Machine-learning estimates, not calculations

We ran surrogate r²SCAN+rVV10 on cubic ScPt₃ (110) on top of cubic YMg (100) and found that its ideal work of separation is 4.97 J/m².
We ran surrogate r²SCAN+rVV10 on δ-Ni₂Si (100) on top of tetragonal NbAs (001) and found that its ideal work of separation is 4.29 J/m².
When hexagonal Zr (101̄0) on top of rock-salt MgO (100) is calculated with surrogate r²SCAN+rVV10 (remark: this method failed a lab check: work of separation), the ideal work of separation is 1.2 J/m².
When I4/mmm TiGa3(101) on P42/mnm ZnF2(101) is calculated with surrogate r²SCAN+rVV10 (remark: this method failed a lab check: work of separation), the ideal work of separation is 1.23 J/m².
When rhombohedral LiPb (101̄1) on top of rhombohedral Y₂C (101̄4) is calculated with surrogate r²SCAN+rVV10, the ideal work of separation is 2.03 J/m².
When Ibam V6Si5(011) on Im-3m Na(110) is calculated with surrogate r²SCAN+rVV10, the ideal work of separation is 1.15 J/m².
When fcc Au (110) on top of CrB-type NiB (111) is calculated with surrogate r²SCAN+rVV10, the ideal work of separation is 2.52 J/m².
We ran surrogate r²SCAN+rVV10 on tetragonal Bi₂O₂Se (101) on top of rhombohedral Bi₂Te₂S (0001) and found that its ideal work of separation is 0.33 J/m².